- LaBiS<sub>3</sub> in R3c, interstitial S diffusion, path: the easiest: ML-HSE06 on a learned potential's paths E<sub>mig</sub> 0.5 eV
- CsRb2YTeS2 in C2/m, Y migration by the vacancy mechanism, charge: 1, path: the easiest: ML-HSE06 on a learned potential's paths E<sub>mig</sub> 1.4 eV
- Th<sub>7</sub>LaAs<sub>16</sub> in P3m1, interstitial Th diffusion, path: the easiest: ML-r2SCAN on a learned potential's paths E<sub>mig</sub> 1.6 eV
- Eu<sub>2</sub>MgGe<sub>7</sub>Ir<sub>6</sub> in P-1, Ir vacancy diffusion, path: the easiest: ML-r2SCAN on a learned potential's paths E<sub>mig</sub> 2.6 eV
- Rh<sub>7</sub>Ni<sub>3</sub> in Amm2, Rh vacancy diffusion, path: the easiest: ML-r2SCAN on a learned potential's paths E<sub>mig</sub> 1.4 eV
- Hg<sub>4</sub>Ca<sub>3</sub>Ba<sub>3</sub>Te<sub>4</sub>S<sub>6</sub> in R3m, Ca vacancy diffusion, ion charge: 2, path: the easiest: ML-r2SCAN+rVV10 on a learned potential's paths E<sub>mig</sub> 1.4 eV
- Y<sub>3</sub>MnS<sub>6</sub> in R3, S vacancy diffusion, path: the easiest: ML-r2SCAN on a learned potential's paths E<sub>mig</sub> 0.7 eV
- ZnPt<sub>12</sub>Ti<sub>3</sub> in P1, interstitial Pt diffusion, path: the easiest: ML-r2SCAN on a learned potential's paths E<sub>mig</sub> 0.7 eV
- NdGeTaO6 in P312, Ge migration by the vacancy mechanism, charge: 2, path: the easiest: ML-HSE06 on a learned potential's paths E<sub>mig</sub> 2.3 eV
- Mg<sub>3</sub>BSb<sub>3</sub> in P6<sub>3</sub>/mmc, Mg vacancy diffusion, ion charge: 2, path: the easiest: ML-HSE06 on a learned potential's paths E<sub>mig</sub> 0.6 eV
- TmHoO<sub>3</sub> in Ibca, O vacancy diffusion, ion charge: -2, path: the easiest: ML-HSE06 on a learned potential's paths E<sub>mig</sub> 1.0 eV
- GaFe<sub>5</sub>Ge<sub>2</sub> in P2/c, Fe vacancy diffusion, path: the easiest: ML-r2SCAN on a learned potential's paths E<sub>mig</sub> 1.1 eV
- AlCuO<sub>2</sub> in R-3m, interstitial Cu diffusion, ion charge: 1, path: the easiest: ML-HSE06 on a learned potential's paths E<sub>mig</sub> 0.2 eV
- Hf<sub>7</sub>Ca<sub>2</sub>O<sub>16</sub> in R-3, Ca vacancy diffusion, ion charge: 2, path: the easiest: ML-r2SCAN on a learned potential's paths E<sub>mig</sub> 1.4 eV
- Al<sub>2</sub>Y in P6/mmm, Al vacancy diffusion, path: the easiest: ML-r2SCAN on a learned potential's paths E<sub>mig</sub> 0.6 eV
- V<sub>3</sub>TiO<sub>8</sub> in P1, interstitial O diffusion, ion charge: -2, path: the easiest: ML-HSE06 on a learned potential's paths E<sub>mig</sub> 0.6 eV